Surrogate-model predictions

- Pnma GeSe(001) on Fm-3m PbTe(110): ML-predicted r2SCAN+rVV10 interfacial work of separation 0.38 J/m2
- orthorhombic Hf3AlN(001)/cubic CaF2(110) interface: ML-predicted r2SCAN+rVV10 (remark: this method failed a lab check: work of separation) interfacial work of separation 1 J/m2
- cubic TbZn(100)/tetragonal ZnGeAs2(100) interface: ML-predicted r2SCAN+rVV10 (remark: this method failed a lab check: work of separation) interfacial work of separation 2.73 J/m2
- Fd-3m YNi2(111) on R-3m PtCoO2(0001): ML-predicted r2SCAN+rVV10 interfacial work of separation 5.5 J/m2